Predictions of a model fitted to DFT for real and hypothetical materials

crystal	method	γ<sub>int</sub> [J m⁻²]
TiGa<sub>3</sub>/GaAs (110)	ML-DFT-r2SCAN	1.06
Y<sub>3</sub>Au<sub>2</sub>/CdS (000-1)	ML-DFT-r2SCAN	-2.44
MgAg/GaN (10-10)	ML-DFT-r2SCAN	0.94
Ta2Se on CdS(10-10)	ML-DFT-r2SCAN	-0.09
Ti<sub>2</sub>Pd<sub>3</sub>/diamond (100)	ML-DFT-r2SCAN	3.34
TiIr/AlGaSb<sub>2</sub> (110)	ML-DFT-r2SCAN	0.60
Mo<sub>3</sub>Ga/Si (111), with S segregated at the interface	ML-DFT-r2SCAN	0.75
RuSb/AlAs (110)	ML-DFT-r2SCAN	0.82